Estimated by a model fitted to DFT

## polar orthorhombic HfO2, S_O-Se_O complex
ML-predicted HSE06 results
equilibrium binding energy at the conduction band's bottom: 0.52 eV

## α-quartz SiO2 (space group P3221), B on Si's site next to Cd on Si's site
ML-estimated HSE06 results
binding energy (attraction positive) for B_Si(0) + Cd_Si(+1) → B_Si–Cd_Si(+1): 1.41 eV

## α-Al2O3, Cl on O's site next to interstitial Na
estimated HSE06 results
binding energy (positive if they attract) (Fermi level at the conduction band's bottom): 0.7 eV

## bulk hexagonal BN, C_N-Cd_B pair
ML-predicted HSE06 results
charge-conserving binding energy for C_N(0) + Cd_B(0) → C_N–Cd_B(0): 1.28 eV

## HfZrO4 (space group Pc), nearest-neighbour pair of Si substituting for O and an interstitial O atom, an ordered alloy
ML-HSE06 results
binding energy with the Fermi level at the conduction band's bottom: 0.16 eV

## zinc-blende GaP, extra Na atom between lattice sites next to substitutional Se on the P site
ML-estimated HSE06 results
fixed-charge binding energy (q = 0): -0.12 eV

## cuprite Cu2O, Sc_Cu substitutional defect next to the H interstitial
ML-HSE06 results
energy lowering upon pairing, Sc_Cu(+1) + H_i(0) → Sc_Cu–H_i(+1): 1.09 eV

## wurtzite GaN, complex of a Ca atom occupying a Ga site and Nb replacing a Ga atom
ML-HSE06 results
binding energy (Fermi level at the conduction band's bottom): 0.22 eV

## wurtzite AlN, O_N-Te_N pair
estimated HSE06 results
binding energy when E_F lies at mid-gap: -0.27 eV

## bixbyite In2O3 (space group Ia-3), substitutional molybdenum on the indium sublattice paired with a hydrogen atom at an interstitial site
surrogate HSE06 results
binding energy (positive if they attract) (Fermi level at the host's own trapped hole's level): -0.93 eV

## monoclinic ZrO2, P_Zr-Si_Zr complex
ML-estimated HSE06 results
binding energy, neutral complex from neutral partners: 0.7 eV

## silicon, interstitial N next to interstitial Ni
ML-HSE06 results
binding energy at E_F = mid-gap: 0.76 eV

## wurtzite ZnO, complex of the Zr_Zn substitutional defect and interstitial Li at nearest-neighbour separation
surrogate HSE06 results
neutral binding energy: -0.95 eV

## rock-salt MgO, B_Mg-Sr_Mg pair
surrogate HSE06 results
binding energy (positive if they attract) (B_Mg(-1) + Sr_Mg(0) → B_Mg–Sr_Mg(-1)): 0.72 eV

## zinc-blende GaAs (space group F-43m), single As vacancy and the As_Ga substitutional defect on neighbouring sites
ML-estimated HSE06 results
binding energy for As_Ga(+1) + v_As(+1) → As_Ga–v_As(+2): 0.97 eV

## rutile SnO2, Ca atom occupying a Sn site paired with La replacing a Sn atom
ML-HSE06 results
binding energy (positive if they attract) (Ca_Sn(-2) + La_Sn(-1) → Ca_Sn–La_Sn(-3)): -0.74 eV

## C (space group Fd-3m), Be on C's site next to interstitial F
ML-HSE06 results
binding energy (Fermi level at the valence band's top): 3.48 eV

## crystalline InGaZnO4, with Ga and Zn ordered in rows, complex of yttrium substituting for indium and a missing zinc atom
estimated HSE06 results
binding energy (positive if they attract) (Y_In(0) + v_Zn(+1) → Y_In–v_Zn(+1)): -0.02 eV

## zinc-blende ZnS, K at an interstitial site directly beside La on the Zn sublattice
estimated HSE06 results
neutral binding energy: 1.07 eV

## 3C-SiC, P_C-V_Si complex
estimated HSE06 results
binding energy (positive if they attract) (Fermi level at mid-gap): 2.22 eV

## wurtzite BeO, Cr_i interstitial beside Li in place of one Be atom
estimated HSE06 results
association energy for Li_Be(-1) + Cr_i(+1) → Li_Be–Cr_i(0): 1.13 eV

## β-Ga2O3 (space group C2/m), nearest-neighbor pair of a Be interstitial and an Y atom occupying a Ga site
ML-estimated HSE06 results
complex binding energy with E_F at the conduction band's bottom: 0.21 eV

## zinc-blende InP (space group F-43m), In monovacancy and Ga substituting for P on neighbouring sites
ML-estimated HSE06 results
binding energy (attraction positive) for Ga_P(0) + v_In(-1) → Ga_P–v_In(-1): 2.54 eV

## 2H-WS2, Ge_W-Zr_W complex
surrogate HSE06 results
binding energy of the pair in charge state -1: 0.24 eV

## sinoite (Si2N2O), Ti_Si substitution beside substitutional C on the O sublattice
ML-predicted HSE06 results
binding energy when E_F lies at the conduction band's bottom: -1.83 eV

## germanium, nearest-neighbor pair of an O interstitial and a Zn_Ge substitution
ML-predicted HSE06 results
complex binding energy with E_F at the valence band's top: 0.21 eV

## anatase TiO2 (space group I41/amd), complex of one Mo atom in place of a host Ti atom and one F atom in an interstitial position at nearest-neighbour separation
estimated HSE06 results
binding energy with pair and constituents neutral: 2.34 eV

## hexagonal La2O3 (space group P-3m1), Zr on La's site next to interstitial Na
ML-predicted HSE06 results
pair binding energy at total charge -2: 0.35 eV

## bulk 2H-MoS2, Sn substituting for Mo directly beside Cl on the S sublattice
surrogate HSE06 results
binding energy with the Fermi level at the valence band's top: 0.61 eV